At the ML model of a learned potential level, glassy La<sub>0.67</sub>Si<sub>0.33</sub>O<sub>1.211</sub>N<sub>0.303</sub> shows a density of 5.4 g/cm³. According to ML-r2SCAN meta-GGA, Si<sub>7</sub>SnSb<sub>8</sub>As<sub>8</sub> (P2<sub>1</sub>, monoclinic) has a hole mass of 0.7 m_e. At the ML-r2SCAN+rVV10 with HSE06 band edges level, the interface between Sn (100) and KCl (110) shows an electron barrier of 2.9 eV. At the ML model of an optimally tuned hybrid with spin-orbit coupling level, NaSrSiVO6 (P-1) shows a predicted band gap of 6.4 eV. At the ML-r2SCAN meta-GGA level, a Ti<sub>2</sub>N contact on diamond (110) shows an interface energy of 3.7 J/m². At the ML-r2SCAN+rVV10 level, the NiGa<sub>2</sub>Sb<sub>3</sub>(012) surface (P2<sub>1</sub>/m, monoclinic) shows a work function of 4.5 eV. At the ML-r2SCAN+rVV10 level, the InP(201) surface (P4<sub>2</sub>/mnm, tetragonal) shows a surface energy of 0.8 J/m². According to ML-r2SCAN meta-GGA, Gd<sub>3</sub>(TeO<sub>6</sub>)(BO<sub>3</sub>) (P6<sub>3</sub>, hexagonal) (at a temperature of 300 K) has an isotopically pure lattice thermal conductivity of 3 W/(m K). According to ML-r2SCAN+rVV10 on a learned potential's paths, copper vacancy (v<sub>Cu</sub>) diffusion in SrDyCuTe<sub>3</sub> (Cmcm, orthorhombic) (ion charge: 1, path: the easiest) has a migration barrier of 1.2 eV. According to ML-r2SCAN meta-GGA, LaPt2Sr2 (P21/m) has a bulk modulus of 45 GPa. According to ML-r2SCAN with hybrid band edges, amorphous Ti1O1.71N0.19 on Si (remark: a learned potential made the glass; this method failed a lab check) has an electron barrier of -0.1 eV. At the ML-HSE06 with spin–orbit coupling level, AlAs/Al0.9375Ga0.0625As0.1875Sb0.8125 on GaSb(110) (remark: this method failed a lab check) shows a hole barrier from the first layer into the second of -0.4 eV. At the ML-r2SCAN meta-GGA level, the amorphous ZrO<sub>2</sub>–Nb<sub>3</sub>V interface (remark: a learned potential made the glass; this method failed a lab check) shows an effective work function of 3.9 eV. At the ML-r2SCAN meta-GGA level, Mn and Pd on each other's sites in Pd2MnGe (Fm-3m) (charge: 0) shows an energy to exchange two nearby atoms of 0.4 eV. At the ML-r2SCAN+rVV10 with HSE06 band edges level, Bi<sub>2</sub>TeO<sub>6</sub> (010) deposited on GaAs (110) shows a valence offset (film less substrate) of -2.2 eV. At the ML-r2SCAN+U level, Tl<sub>3</sub>Co<sub>2</sub>NiF<sub>9</sub> (P-3m1, trigonal) shows a formation energy of -2.2 eV per atom. According to ML-r2SCAN+rVV10, C<sub>6</sub>H<sub>3</sub>Tl<sub>2</sub>FO<sub>4</sub>S (P2<sub>1</sub>/c, monoclinic) has a hole mass of 4 m_e. At the ML-r2SCAN+U level, RhUF<sub>6</sub> (P-1, triclinic) shows a hole mass of 9 m_e. According to ML-r2SCAN meta-GGA, BaSrAl (I4mm, tetragonal) has a shear modulus of 12 GPa. At the ML-r2SCAN+rVV10 level, amorphous Al58B26Nb11Te5 oxide (remark: a learned potential made the glass) shows a formation energy of -2.9 eV/atom. According to ML-r2SCAN+rVV10, the LiGa (110)/OsP<sub>2</sub> (001) interface (remark: this method failed a lab check) has a work of separation of 2.4 J/m². According to ML-r2SCAN meta-GGA, a ZrW<sub>2</sub> contact on BeTe (001) has an interface energy of 0.8 J/m². At the ML-r2SCAN+rVV10 level, BaSr2AlP3 (Cmce) shows a predicted band gap of 1.1 eV. At the ML-r2SCAN meta-GGA level, Cr2CAs (R-3m) shows a plasma frequency of 2.7 eV. According to ML-DFT-LDA, the MnAl<sub>3</sub>(10-3) surface (P-1, triclinic) has a surface energy of 1.7 J/m². At the ML-r2SCAN meta-GGA level, Sc<sub>15</sub>AlZn<sub>4</sub>Si<sub>12</sub>Au (R3m, rhombohedral) shows a predicted band gap of 0.0 eV. At the ML model of a learned potential level, amorphous Se71Mg18Ta11 oxynitride with 23% N shows a density of 4.3 g/cm³. According to ML-r2SCAN meta-GGA, Na<sub>5</sub>TlO<sub>4</sub> (Pbca, orthorhombic) has an electron effective mass of 0.4 electron masses. According to ML-r2SCAN meta-GGA, La<sub>4</sub>AuF<sub>7</sub> (C222, orthorhombic) has a formation energy of -3.6 eV per atom. At the ML-r2SCAN+U level, the WCrO<sub>6</sub>(10-2) surface (P2<sub>1</sub>, monoclinic) shows an ionization energy of 8.7 eV. According to ML-r2SCAN meta-GGA, the Zr<sub>8</sub>O<sub>3</sub>V<sub>2</sub>(01-15) surface (R-3m, rhombohedral) has a work function of 3.6 eV. According to ML-DD-r2SCANH with spin-orbit coupling, KGeF<sub>3</sub> (Pna2<sub>1</sub>, orthorhombic) has a predicted band gap of 7.8 eV.